Approximate values from a learned model (not calculations):

## K4GeO4 (P-1), La on K's site, in the growth that favours it most
ML-r²SCAN with HSE06 band edges results
remark: further charges may be stable
formation energy with Fermi level at valence band top (charge +1): -1.40 eV

## strontium magnesium diphosphate (P-1), magnesium vacancy, at the allowed chemical potentials that minimize its formation energy
ML-r²SCAN with HSE06 band edges results
remark: further charges may be stable
formation energy with Fermi level at valence band top (charge +1): 3.58 eV

## Mg4SrO5 (Immm), hydrogen interstitial, at the allowed chemical potentials that minimize its formation energy
ML-r²SCAN with HSE06 band edges results
remark: further charges may be stable
formation energy with Fermi level at valence band top (charge +1): -1.45 eV

## InLiK2As2 (Cmce), substitutional scandium impurity at the lithium site, at the allowed chemical potentials that minimize its formation energy
ML-r²SCAN+rVV10 with HSE06 band edges results
remark: further charges may be stable
formation energy with Fermi level at valence band top (charge +1): 0.55 eV

## BaAs2O4 (P21/c), O vacancy, in the growth that favours it most
ML-r²SCAN+rVV10 with HSE06 band edges results
remark: further charges may be stable
formation energy with Fermi level at valence band top (charge +1): -0.28 eV

## ordered Ge0.5Si0.5O2 (P3121), substitutional hydrogen impurity at the oxygen site, at the allowed chemical potentials that minimize its formation energy
ML-r²SCAN with HSE06 band edges results
remark: further charges may be stable
formation energy with Fermi level at valence band top (charge +1): -1.98 eV

## SrSnS3 (Pnma), La on Sr's site, in the growth that favours it most
ML-r²SCAN with HSE06 band edges results
remark: further charges may be stable
formation energy with Fermi level at valence band top (charge +1): -1.16 eV

## orthorhombic bismuth calcium niobate, substitutional tungsten impurity at the bismuth site, at the allowed chemical potentials that minimize its formation energy
ML-r²SCAN with HSE06 band edges results
remark: further charges may be stable
formation energy with Fermi level at valence band top (charge +1): -0.53 eV